Machine-learning estimates, not calculations

Q: What does surrogate HSE06 give for Sn at the C position complexed with N at the C position in 4H-carborundum (P6₃mc)?
A: The binding energy (N_C⁺ + Sn_C⁰ → (N_C–Sn_C)⁺, energy released on pairing) is 0.27 eV.